1. CaYNi₄Ge₂ (space group No. 25): ML-r2SCAN v_F,rms 4.1 ×10⁵ m/s
2. ordered CoTe₀.₈₇₅S₀.₁₂₅ (space group No. 73): ML-r²SCAN+rVV10 v_F,rms 2.5 ×10⁵ m/s
3. Sc₄Zn₃Pd₄Au₄Se (space group No. 99): ML-r2SCAN ε″ (interband, 1.5 eV) 18
4. Ti3NiAl2N (space group Fd-3m): ML-r2SCAN density of electronic states at ε_F 0.37 per eV per atom
5. Tb₂Cu(TeO₄)₂(OH)₄ (space group No. 14): ML-r2SCAN phonon free energy F_ph(298 K) 90 meV per atom
6. Mg₆Zn₂Rh (space group No. 71): ML-r2SCAN ε″ (interband, 0.75 eV) 78
7. RhAgBi (space group No. 216): ML-r2SCAN E_coh per atom 3.5 eV per atom
8. ordered CdSe₀.₂₅S₀.₇₅(-1 1 2) slab (space group No. 2): ML-r²SCAN+rVV10 E − E_VBM of occupied surface states 0.23 eV